{"compound": "K4Y3NbPb3Cl24", "space_group": "P-31c", "method": "ML-r²SCAN+rVV10", "effective hole mass [m₀]": 9}
{"compound": "ScVO₄", "space_group": "C2/m", "system": "scandium diffusion via vacancies, ion charge: 3, path: the easiest", "method": "ML-r²SCAN on a learned potential's paths", "migration energy [eV]": 1.6}
{"compound": "AgZnMg₂F₈", "space_group": "C2/m", "method": "ML-r²SCAN+U", "remark": "without LO-TO splitting", "maximum zone-center phonon frequency (no LO-TO splitting) [cm-1]": 533}
{"compound": "Ra8HfZr7O24", "space_group": "I4/mmm", "method": "ML-DFT-r2SCAN", "remark": "without LO-TO splitting", "maximum zone-center phonon frequency (no LO-TO splitting) [cm-1]": 769}
{"compound": "amorphous As47Se46Sb7", "method": "an ML model of a learned potential", "density (d) [g/cm3]": 4.5}
{"compound": "Eu₃CuTi₂O₉", "space_group": "I4/mmm", "method": "ML-DFT-HSE06", "predicted energy band gap [eV]": 0.0}
{"compound": "Cs₂TiSe₃", "space_group": "Cmcm", "system": "Se_{Cs} center", "method": "ML-DFT-HSE06", "remark": "further charges may be stable", "E(0/+1) - E_VBM [eV]": 0.7}
{"compound": "V₂RuSi₆", "space_group": "Fddd", "method": "ML-DFT-r2SCAN", "shear elastic modulus [GPa]": 162}
{"compound": "NaPH", "space_group": "P1", "method": "ML-DFT-HSE06", "predicted energy band gap [eV]": 2.6}
{"compound": "Zn₃O₂F₂", "space_group": "P2₁/c", "method": "ML-DFT-HSE06", "predicted energy band gap [eV]": 3.4}
{"compound": "melt-quenched amorphous Si-Ti-O-N (cation ratio Si:Ti = 90:10, N/(N+O) = 0.12)", "method": "ML-DFT-r2SCAN", "remark": "a learned potential made the glass", "energy of formation per atom [eV atom⁻¹]": -2.7}
{"compound": "Pnma HfSi(001) on Pbcn AlTaO4(010)", "method": "ML-r²SCAN+rVV10 with HSE06 band edges", "remark": "this method failed a lab check", "E_c − E_F at the interface [eV]": 0.6}
{"compound": "Sr0.5Pb0.5HfO3/PbZrO3 on PbSnO3(001)", "method": "an ML model of a dielectric-dependent hybrid+SOC", "remark": "this method failed a lab check", "CBO (PbZrO₃ − Sr₀.₅Pb₀.₅HfO₃) [eV]": -0.7}
{"compound": "NaCr₂AmO₈", "space_group": "I4̄m2", "method": "ML-DFT-r2SCAN", "B_0 [GPa]": 74}
{"compound": "Li4Mn3O7", "space_group": "P-1", "system": "neutral O vacancy, O-rich", "method": "ML-r²SCAN+U", "formation enthalpy [eV]": 3.3}
{"compound": "film of Re (0001) on LaInO₃ (100)", "method": "ML-r²SCAN+rVV10", "remark": "this method failed a lab check", "work of separation W_sep [J/m^2]": 2.2}
{"compound": "LiAlGe₂As₄", "space_group": "I4̄", "system": "O_{As} center", "method": "ML-DFT-HSE06", "remark": "further charges may be stable", "E(0/+1) - E_VBM [eV]": 0.3}
{"compound": "P-4m2 AlGaAs2(100) [zincblende (110)] on R-3m NaN3(01-12)", "method": "ML-r²SCAN+rVV10", "remark": "this method failed a lab check", "work of separation W_sep [J/m^2]": 0.6}
{"compound": "F-43m BP(100) on Fm-3m CeO2(110), fit 2", "method": "ML-r²SCAN+rVV10 with HSE06 band edges", "VBO (BP − CeO₂) [eV]": 2.3}
{"compound": "amorphous Al53Fe33Sc14 oxide", "method": "ML-r²SCAN+rVV10", "remark": "a learned potential made the glass", "Young modulus [GPa]": 131}
{"compound": "P6̄m2 WC (101̄1)/Pnma Sr₂Ge (100)", "method": "ML-r²SCAN+rVV10 with HSE06 band edges", "remark": "this method failed a lab check", "E_c − E_F at the interface [eV]": 0.1}
{"compound": "Ba₃LaVIrO₉", "space_group": "P6₃mc", "method": "ML-DFT-HSE06", "high-frequency dielectric constant": 4.6}
{"compound": "Si0.09375Ge0.90625/Si0.625Ge0.375 on Si0.5Ge0.5(001)", "method": "ML-HSE06+SOC", "remark": "this method failed a lab check", "CBO (Si₀.₆₂₅Ge₀.₃₇₅ − Si₀.₀₉₃₇₅Ge₀.₉₀₆₂₅) [eV]": -0.3}
{"compound": "two-layer In₂CI₂", "method": "ML-r²SCAN+rVV10", "remark": "this method failed a lab check", "ideal work of separation [J/m^2]": 0.23}